Estimated by a model fitted to DFT

When O on Hf's site next to W on Hf's site in monoclinic HfO2 [P21/c] is calculated with ML-predicted HSE06, the E_bind for Fermi level at the host's own trapped hole's level (> 0 is attractive) is -0.23 eV.